Estimates for ideal, clean interfaces

{"compound": "platinum monogermanide (001) covered by magnesium diboride (10-11)", "method": "estimated r2SCAN+rVV10", "ideal work of separation [J/m^2]": 2.2}
{"compound": "tantalum nitride (11-20) [P-62m] covered by holmium monotelluride (100)", "method": "estimated r2SCAN+rVV10", "ideal work of separation [J/m^2]": 1.8}
{"compound": "NdZn (100) covered by zirconium monotelluride (11-20)", "method": "estimated r2SCAN+rVV10", "ideal work of separation [J/m^2]": 1.93}
{"compound": "zirconium ditelluride (0001) covered by chromium (100)", "method": "estimated r2SCAN+rVV10", "ideal work of separation [J/m^2]": 1.04}
{"compound": "Fd-3m Bi2Ir2O7(100) on Pm-3m PdCu3(100)", "method": "estimated r2SCAN+rVV10", "ideal work of separation [J/m^2]": 1.75}
{"compound": "beryllium telluride (100) covered by PZT 50/50 (100) [perovskite (110)]", "method": "estimated r2SCAN+rVV10", "ideal work of separation [J/m^2]": 2.03}
{"compound": "tungsten diselenide (0001) covered by tungsten carbide (11-20)", "method": "estimated r2SCAN+rVV10", "remark": "this method failed a lab check: work of separation", "ideal work of separation [J/m^2]": 1.04}
{"compound": "Cr5B3 (101) covered by hafnium diboride (0001)", "method": "estimated r2SCAN+rVV10", "ideal work of separation [J/m^2]": 5.84}
{"compound": "rubidium selenide (110) covered by Ga2AsP (100) [zincblende (110)]", "method": "estimated r2SCAN+rVV10", "ideal work of separation [J/m^2]": 0.71}
{"compound": "t-HfO2 (100) covered by potassium tetrachloroplatinate (201)", "method": "estimated r2SCAN+rVV10", "ideal work of separation [J/m^2]": 0.59}
{"compound": "ruthenium diantimonide (110) covered by chromium monoboride (010)", "method": "estimated r2SCAN+rVV10", "remark": "this method failed a lab check: work of separation", "ideal work of separation [J/m^2]": 2.7}
{"compound": "titanium dioxide (101) [I4_1/amd] covered by Ti3O (10-10)", "method": "estimated r2SCAN+rVV10", "remark": "this method failed a lab check: work of separation", "ideal work of separation [J/m^2]": 2.62}
{"compound": "strontium manganite (100) covered by calcium molybdate (001)", "method": "estimated r2SCAN+rVV10", "ideal work of separation [J/m^2]": 1.73}
{"compound": "zirconium (0001) on yttrium orthosilicate (001)", "method": "estimated r2SCAN+rVV10", "remark": "this method failed a lab check: a work of adhesion's change between two substrates", "ideal work of separation [J/m^2]": 1.71}
{"compound": "Nb3Au (100) covered by Hf2Ge (101)", "method": "estimated r2SCAN+rVV10", "ideal work of separation [J/m^2]": 3.96}
{"compound": "zinc (0001) on gallium phosphate (01−12)", "method": "estimated r2SCAN+rVV10", "remark": "this method failed a lab check: a work of adhesion's change between two substrates", "ideal work of separation [J/m^2]": 0.46}
{"compound": "iridium oxide (100) covered by hafnium nitride (100)", "method": "estimated r2SCAN+rVV10", "ideal work of separation [J/m^2]": 4.19}
{"compound": "KPrS2 (10-14) covered by gallium antimonide (110)", "method": "estimated r2SCAN+rVV10", "ideal work of separation [J/m^2]": 0.4}
{"compound": "P42/mnm CrO2(100) on Fm-3m Cs2TeCl6(110)", "method": "estimated r2SCAN+rVV10", "remark": "this method failed a lab check: work of separation", "ideal work of separation [J/m^2]": 0.52}
{"compound": "Ge2ON2 (110) covered by TiGa3 (112)", "method": "estimated r2SCAN+rVV10", "remark": "this method failed a lab check: work of separation", "ideal work of separation [J/m^2]": 2.22}
{"compound": "vanadium (110) on diamond-structured carbon (110)", "method": "estimated r2SCAN+rVV10", "remark": "this method failed its lab check", "ideal work of separation [J/m^2]": 7.2}
{"compound": "RuAl2 (111) covered by protactinium (101)", "method": "estimated r2SCAN+rVV10", "remark": "this method failed a lab check: work of separation", "ideal work of separation [J/m^2]": 3.14}
{"compound": "ditantalum nitride (10-10) covered by A15 tungsten (110)", "method": "estimated r2SCAN+rVV10", "ideal work of separation [J/m^2]": 4.65}
{"compound": "actinium dihydride (111) covered by Pt3Si (11-1)", "method": "estimated r2SCAN+rVV10", "ideal work of separation [J/m^2]": 2.84}
{"compound": "P-6m2 TaN(10-10) on P63mc InN(10-10)", "method": "estimated r2SCAN+rVV10", "remark": "this method failed a lab check: work of separation", "ideal work of separation [J/m^2]": 1.51}
{"compound": "trititanium aluminide (20-21) covered by palladium monosilicide (011)", "method": "estimated r2SCAN+rVV10", "ideal work of separation [J/m^2]": 3.29}
{"compound": "cadmium telluride (110) covered by LuMg (110)", "method": "estimated r2SCAN+rVV10", "remark": "this method failed a lab check: work of separation", "ideal work of separation [J/m^2]": 1.54}
{"compound": "PrCd (111) covered by Zr2InN (0001)", "method": "estimated r2SCAN+rVV10", "ideal work of separation [J/m^2]": 2.43}
{"compound": "I41/amd WB(001) on P42/mnm SnO2(100)", "method": "estimated r2SCAN+rVV10", "remark": "this method failed a lab check: work of separation", "ideal work of separation [J/m^2]": 2.07}
{"compound": "Fe(110) on WB(110) (α-MoB structure)", "method": "estimated r2SCAN+rVV10", "remark": "this method has passed no lab check, and failed one on pairs that react", "ideal work of separation [J/m^2]": 4.28}
{"compound": "hafnium (10-11) covered by PtSn (10-10)", "method": "estimated r2SCAN+rVV10", "ideal work of separation [J/m^2]": 3.3}
{"compound": "Sb2TeSe2 (0001) covered by thulium (0001)", "method": "estimated r2SCAN+rVV10", "remark": "this method failed a lab check: work of separation", "ideal work of separation [J/m^2]": 2.05}